Predictions of a model fitted to DFT (not first-principles results)

| Formula | Space group | Functional | Largest longitudinal g [mV m/N] |
|---|---|---|---|
| Cr$_{4}$InCuS$_{8}$ | F$\bar{4}$3m | ML-r2SCAN and HSE06 | 8 |